ML estimates for materials that may not exist (not first-principles results):

ML-r2SCAN+rVV10 with HSE06 band edges run on cubic Ge(110) grown on tetragonal ZnCN2(100) finished: valence-band edge of Ge above that of ZnCN2 = 2.45 eV
ML-r2SCAN+rVV10 with HSE06 band edges run on cubic PbSe(100) grown on TiO2(101) (P42/mnm) finished: valence-band edge of PbSe above that of TiO2 = 2.72 eV